Estimates, from a fitted model

ML-estimated Debye temperature [K]
trigonal Au0.67Pd0.33Te2 (space group P-3m1) = 179
Mg2Sb0.95Ni0.05 = 255
monoclinic CaCoN3 (space group C2/m) = 386
AsCuPr = 306
BaO4Yb2 = 351
GeO2Tl2 = 160
PRbZn = 281
GdCrAs1.2P1.8 = 350
ZrCr4Te8 = 207
tetragonal Br2Li (space group P42/mnm) = 166
As10Cd6Sn3Zn3 = 223
Ce3Co4Ge4 = 310
Os2Tm = 272
tetragonal Al3NdZn (space group I4mm) = 402
Cr1.1495Sn0.0605Te2 = 198
CPdZr6 = 274